Learned estimates of DFT results for real and hypothetical materials (not simulated directly).

Within ML-r2SCAN, orthorhombic Sc2Pt3Sn5 (No. 72) is found to have a spectral reflectance R(λ) at 550 nm of 54.9 %.